## amorphous Ni37Na36La18Al9 oxide
ML-r2SCAN+rVV10 results
remark: a learned potential made the glass
E_form: -2.3 eV per atom

## amorphous Mg28.7Ta7.9Si5O58.4
ML-r2SCAN+rVV10 results
remark: a learned potential made the glass
E_form: -3.0 eV per atom

## amorphous Ti25.3Nb5.3Bi2.3O67.2
ML-r2SCAN+rVV10 results
remark: a learned potential made the glass
E_form: -3.1 eV per atom

## amorphous tin-germanium-sulfur (10 at.% Sn, 65 at.% Ge and 25 at.% S)
ML-r2SCAN+rVV10 results
remark: a learned potential made the glass
E_form: 0.0 eV per atom

## amorphous Te18.2In18.2O63.6
ML-r2SCAN+rVV10 results
remark: a learned potential made the glass
E_form: -1.5 eV per atom

## amorphous B88Ti12 oxide
ML-r2SCAN+rVV10 results
remark: a learned potential made the glass
E_form: -2.6 eV per atom

## amorphous Si31.8Sr3.9O57.9N6.4
ML-r2SCAN+rVV10 results
remark: a learned potential made the glass
E_form: -2.8 eV per atom

## Hf–Sr–O glass (28.6 at.% Hf, 7.1 at.% Sr and 64.3 at.% O)
ML-r2SCAN+rVV10 results
remark: a learned potential made the glass
E_form: -3.7 eV per atom

## amorphous germanium-arsenic-tellurium (2 at.% Ge, 32 at.% As and 66 at.% Te)
ML-r2SCAN+rVV10 results
remark: a learned potential made the glass
E_form: 0.1 eV per atom

## amorphous Mg31.1Si12.3B2.3O44.5N9.8
ML-r2SCAN+rVV10 results
remark: a learned potential made the glass
E_form: -2.6 eV per atom

## amorphous Sn21.1Ga12Zn3.3O63.6
ML-r2SCAN+rVV10 results
remark: a learned potential made the glass
E_form: -1.8 eV per atom

## amorphous La49Hf43Si8 oxide
ML-r2SCAN+rVV10 results
remark: a learned potential made the glass
E_form: -3.7 eV per atom

## amorphous Ge97Co3 oxide
ML-r2SCAN+rVV10 results
remark: a learned potential made the glass
E_form: -1.7 eV per atom

## amorphous arsenic-tellurium-sulfur (18 at.% As, 13 at.% Te and 69 at.% S)
ML-r2SCAN+rVV10 results
remark: a learned potential made the glass
E_form: 0.1 eV per atom

## amorphous aluminum-selenium-hydrogen (27 at.% Al, 47 at.% Se and 26 at.% H, ρ = 1.474 g/cm³)
ML-r2SCAN+rVV10 results
remark: a learned potential made the glass
E_form: -0.6 eV per atom

## amorphous Si54La23Al23 oxide
ML-r2SCAN+rVV10 results
remark: a learned potential made the glass
E_form: -3.2 eV per atom